orthorhombic Ge2SbAs3 (space group Pmc21, #26) by ML-r2SCAN+rVV10 → compression modulus 28.7 GPa
rhombohedral CuZnP (space group R3m, #160) by ML-r²SCAN → estimated band-gap energy 0.00 eV
platinum diselenide monolayer contacted by antimony(0001) by ML-r2SCAN+rVV10 → rigid work of separation 0.27 J/m^2
tetragonal calcium molybdenum oxide (CaMoO4) (space group I41/a, #88), Li on the Ca site by ML-r2SCAN with HSE06 band edges (remark: further charges may be stable) → (0/-) charge transition level above the VBM 0.97 eV
cubic Ba3GeO (space group Pm-3m, #221), interstitial Ba diffusion, ion charge: 2, path: the easiest by ML-r2SCAN on a learned potential's paths → activation energy for migration 0.08 eV
InAs/Hg0.4375Zn0.5625S on GaSb(001) by ML-HSE06+SOC (remark: this method failed a lab check) → ΔEc (Hg0.4375Zn0.5625S relative to InAs) 0.11 eV
orthorhombic Dy5Au2In4 (space group Pbam, #55) by ML-r²SCAN → Drude plasma energy ħΩ_p 2.93 eV
monoclinic Rb2TiSi6O15(13-1) (space group Cc, #9) by ML-r²SCAN → specific surface energy 1.27 J/m^2